At the ML-HSE06 level, the Vac_As defect in KW2Se5(AsSe4) [P212121] (remark: further charges may be stable) shows a (0/-1) defect level above the top of the valence band of 0.95 eV.
At the ML-r²SCAN level, FeNi5 [Cmmm] (remark: without LO-TO splitting) shows a maximum zone-center phonon frequency (no LO-TO splitting) of 297 cm-1.
At the ML-r²SCAN level, a Ca4InHf3O12(001) slab [C2/m] shows an electron work function of 5.51 eV.
According to ML-r²SCAN, ScVIr2Sb2 [Cm] has an electron effective mass of 1.02 m_e.